* CuIn2PS2 (space group I-4m2, no. 119), antimony substituting for sulfur: ML-DD-RSH-CAM (remark: further charges may be stable) (0/-) acceptor level above the valence band 1.21 eV
* CaCu2S2 (space group P-3m1, no. 164), nitrogen substituting for sulfur: ML-r2SCAN with HSE06 band edges (remark: further charges may be stable) (0/-) acceptor level above the valence band 0.16 eV
* BaSi2O2N2 (space group Pbcn, no. 60), thallium substituting for barium: ML-DD-RSH-CAM (remark: further charges may be stable) (0/-) acceptor level above the valence band 2.40 eV
* ordered AgAlTe1.5S0.5 (space group C2, no. 5), oxygen substituting for sulfur: ML-r2SCAN+rVV10 with HSE06 band edges (remark: further charges may be stable) (0/-) acceptor level above the valence band 1.84 eV
* SrSn(PO4)2 (space group C2/c), N on O's site: ML-HSE (remark: further charges may be stable) (0/-) acceptor level above the valence band 2.64 eV
* SrF2 (space group Pnma, no. 62), yttrium substituting for strontium: ML-r2SCAN with HSE06 band edges (remark: further charges may be stable) (0/-) acceptor level above the valence band 8.87 eV
* PdF4 (space group Fdd2, no. 43), fluorine vacancy: ML-r2SCAN with HSE06 band edges (remark: further charges may be stable) (0/-) acceptor level above the valence band 2.95 eV
* Lu4Sn3O12 (space group P-1), interstitial Sn: ML-DD-RSH-CAM (remark: further charges may be stable) (0/-) acceptor level above the valence band 5.49 eV
* YP5 (space group P21/m, no. 11), selenium substituting for phosphorus: ML-HSE (remark: further charges may be stable) (0/-) acceptor level above the valence band 0.80 eV
* SiS2 (space group P21/c, no. 14), silicon vacancy: ML-HSE (remark: further charges may be stable) (0/-) acceptor level above the valence band 2.38 eV
* ZnTe (space group P63mc), Li on Zn's site: ML-HSE (remark: further charges may be stable) (0/-) acceptor level above the valence band 0.07 eV
* ordered Mg0.75Hg0.25Se (space group P-43m, no. 215), lithium substituting for mercury: ML-r2SCAN+rVV10 with HSE06 band edges (remark: further charges may be stable) (0/-) acceptor level above the valence band 0.63 eV